Estimates, from a fitted model

Columns: ML-estimated band gap [electron-volts]; ML-estimated θ_D [kelvin]; ML-estimated formation enthalpy [eV/atom]
Cd0.15Ca0.85O | 5.1 556 -2.99
Co3Tb2BaO9 | 0.9 440 -2.43
Mg0.37Ga1.63O3 | 5.2 521 -2.42
Li3Ti2Br9 | 2.0 171 -1.61
DyNa3O3 | 4.5 438 -2.44
Lu0.36Tb0.64VO4 | 3.6 410 -3.16
K0.2Cs1.8AgBiBr6 | 2.1 137 -1.26
Sr3O4 | 3.8 379 -2.72
BiCo2O6Sc | 1.4 419 -1.91
CeV2H10O3F3 | 2.5 399 -1.48
ZnBaSeO | 3.3 252 -2.03
BiFe2ScO6 (Pnma, orthorhombic) | 1.8 443 -2.12
La0.8Cu1.2Se2.01 | 1.3 229 -1.27
GaTaCO2 | 1.6 441 -1.65
In5AgO8 | 2.8 367 -1.70
In2CrI2O11 | 3.1 262 -1.13